Estimates, from a fitted model

For each compound: ML-estimated heat conductivity [W/(m K)]; ML-estimated melting temperature T_m [kelvin]; ML-estimated enthalpy of formation from the elements [eV/atom]
ErAl₃S₆: 1.53 1459 -1.59
ZrAu₀.₈₄In₁.₁₆: 8.5 1489 -0.53
AgFeSO: 3.62 1180 -0.73
MgSnF6: 6.3 1222 -3.20
Yb₀.₀₂MgSiP₁.₆N₀.₄O₀.₀₃: 7.5 1585 -0.66
CuSbN2: 16.9 1056 0.32
BPbBr₅: 0.481 461 -0.75
TlVCr₆Ni₃S₁₆: 2.03 1303 -0.78
YIn₅Co: 47.9 1201 -0.32
CsTbRe2O8: 2.11 1253 -2.29
SrH₄CrO₆: 1.74 754 -1.67
CaPd(SeO₃)₂: 2.71 987 -1.47
Mn0.97Fe0.02Mg0.005C0.2S0.8O3: 2.23 1055 -1.70
LiCrBeSSe₂: 1.80 1246 -1.02
Dy3AlO6: 3.76 2449 -3.82
CdIn₂GeSe₆: 0.95 1093 -0.58
Bi₂Se₀.₂Te₂.₈: 1.11 852 -0.17
LiEuSe₂: 2.00 1460 -1.79
Ba₄In₂Se₂S₅: 0.74 1446 -1.83
B₀.₄Yb₁.₆Si₂O₇: 3.81 1969 -3.40
DyCoS₃: 2.32 1480 -1.39
Ti(FeSb3)4: 1.67 1098 -0.15
CsTa₆Te₈I₃: 0.96 1445 -0.59
Te0.8S0.2: 1.28 639 0.00